{"compound": "Al0.3125In0.6875As/Ga0.5In0.5As heterostructure, (001) orientation, at the in-plane lattice constant of GaAs0.75Sb0.25", "method": "ML-HSE06 + SOC", "remark": "this method failed a lab check", "conduction band discontinuity ΔE_c (positive if higher in In0.5Ga0.5As) [eV]": -0.23}
{"compound": "Sn3B2P8O24F10", "space_group": "P-1", "system": "(001) surface", "method": "ML-r²SCAN+rVV10", "ionization potential (IP) [eV]": 8.58}